Crystal	Symmetry	System	Theory	Result
Ti$_{3}$Co$_{8}$In(0001) slab	P3m1	-	ML-BEEF-vdW, on RPBE's structures	adsorption energy of CO by BEEF-vdW -1.71 eV
Yb$_{6}$O$_{7}$S$_{2}$(01-13) slab	P-3m1	-	an ML model of the study of adsorption in HSE06 (starting from r2SCAN's structures)	adsorption energy of H by HSE06 -0.94 eV
ThGeIrAu$_{2}$(102) slab	P4/nmm	-	ML-RPBE	adsorption energy of N by RPBE -0.43 eV
Ni$_{5}$Zn$_{6}$(112) slab	Immm	-	ML-r2SCAN	adsorption energy of OOH by r2SCAN 3.13 eV
Co$_{2}$Ni$_{2}$Zn(013) slab	Immm	-	an ML model of the study of adsorption in HSE06 (starting from r2SCAN's structures)	adsorption energy of H by HSE06 -0.65 eV
CaCuGe$_{3}$(321) slab	Pm-3n	-	ML-RPBE	adsorption energy of OH by RPBE -0.75 eV
Y$_{3}$TaO$_{7}$(011) slab	Cmcm	-	an ML model of the study of adsorption in HSE06 (starting from r2SCAN's structures)	adsorption energy of F by HSE06 0.50 eV
Zr$_{2}$MoGa$_{3}$(10-10) slab	P6$_{3}$/mmc	-	ML-RPBE	adsorption energy of O by RPBE -2.47 eV
Rh$_{2}$Co$_{3}$Ga(11-22) slab	P-3m1	-	ML-RPBE	adsorption energy of O by RPBE 0.11 eV
UAl3	P63/mmc	(0001) surface	an ML model of the study of adsorption in HSE06 (starting from r2SCAN+rVV10's structures)	adsorption energy of CO by HSE06 -1.35 eV
YMgNi$_{2}$(001) slab	Pnma	-	ML-RPBE	adsorption energy of CH3 by RPBE 0.48 eV
La$_{2}$Rh(0001) slab	P-3m1	-	ML-r2SCAN	adsorption energy of H by r2SCAN -0.70 eV
Mg$_{15}$Sc$_{3}$Cr$_{2}$S$_{20}$(110) slab	C2/m	-	ML-RPBE	adsorption energy of O by RPBE -0.60 eV
HfMoSn	I4mm	(110) surface	ML-RPBE	adsorption energy of N by RPBE -1.56 eV
LaScC$_{2}$(110) slab	Imma	-	ML-RPBE	adsorption energy of O by RPBE -2.48 eV
Y$_{3}$Co$_{4}$(14-50) slab	R-3	-	ML-RPBE	adsorption energy of H by RPBE -0.73 eV
FeIrZn2	P4/mmm	(111) surface	ML-RPBE	adsorption energy of OH by RPBE -0.10 eV
ordered Zr$_{0.5}$Ti$_{0.5}$N(10-14) slab	R-3m	-	an ML model of the study of adsorption in HSE06 (starting from r2SCAN's structures)	adsorption energy of H2O by HSE06 -0.75 eV
HgAs$_{2}$(100) slab	Pna2$_{1}$	-	ML-RPBE	adsorption energy of H by RPBE 0.78 eV
Na2Tl	C2221	(101) surface	ML-r2SCAN	adsorption energy of Cl by r2SCAN -2.23 eV
Ca$_{8}$SnGe$_{2}$(001) slab	C2/m	-	ML-RPBE	adsorption energy of OH by RPBE -2.26 eV
Sr2AuPb2	C2/m	(20-1) surface	an ML model of the study of adsorption in HSE06+D4 (starting from r2SCAN's structures)	adsorption energy of F by HSE06+D4 -2.06 eV
ScTaC(110) slab	F-43m	-	ML-r2SCAN	adsorption energy of H by r2SCAN -1.36 eV
Tc5Fe5Ga2	Cm	(101) surface	ML-RPBE	adsorption energy of O by RPBE -0.91 eV
Mg$_{3}$RuO$_{6}$(01-15) slab	R-3	-	ML-RPBE	adsorption energy of Cl by RPBE -0.11 eV
Sr$_{2}$Rh$_{3}$Ga(0001) slab	R-3m	-	ML-r2SCAN	adsorption energy of H by r2SCAN -0.95 eV
tetragonal SmCu2Ti2	I4/mmm	(114) face	an ML model of the study of adsorption in HSE06 (starting from r2SCAN's structures)	adsorption energy of O by HSE06 -3.18 eV
BiP(101) slab	Pnma	-	ML-RPBE	adsorption energy of O by RPBE 0.58 eV
Ti$_{3}$Au$_{4}$(110) slab	I4/mmm	-	ML-RPBE	adsorption energy of O by RPBE -1.84 eV
ScAl$_{12}$Ga$_{4}$Cu$_{3}$(001) slab	Pnma	-	an ML model of the study of adsorption in HSE06 (starting from r2SCAN's structures)	adsorption energy of CO by HSE06 -0.75 eV
PdSi(011) slab	Pnma	-	ML-RPBE	adsorption energy of H by RPBE -0.52 eV
Ag$_{2}$MgAl$_{4}$Ge$_{3}$(112) slab	P-4m2	-	ML-RPBE	adsorption energy of N by RPBE -0.62 eV